{"compound": "Ag2Hf6Mn4Ti3Zn3", "space_group": "P-3c1, no. 165", "method": "ML-r2SCAN", "estimated bandgap energy [eV]": 0.00}
{"compound": "β-Al0.75Ga1.25O3/β-Al1.25Ga0.75O3 on β-In0.25Ga1.75O3(−201)", "method": "an ML model of a dielectric-dependent hybrid with spin–orbit coupling", "remark": "this method failed a lab check", "VBO (β-Al0.75Ga1.25O3 − β-Al1.25Ga0.75O3) [eV]": 0.16}
{"compound": "Al(111)/Ti2N(101) interface", "method": "ML-r²SCAN+rVV10", "remark": "this method failed a lab check", "ideal work of separation [J/m²]": 2.77}
{"compound": "ZrS(001) (P4/nmm)/MoSe2(0001) (P63/mmc)", "method": "ML-r²SCAN+rVV10", "remark": "this method failed a lab check", "ideal work of separation [J/m²]": 0.45}